Estimated by a model fitted to DFT

Cu(001) in contact with C-terminated Ti3AlC(111) by ML-r2SCAN+rVV10 (remark: this method has passed no lab check, and failed one on pairs that react) → W_sep 3.5 J m⁻²
tetragonal ScPO4(110)/monoclinic Te2O5(10-1) interface by ML-r2SCAN+rVV10 → W_sep 0.6 J m⁻²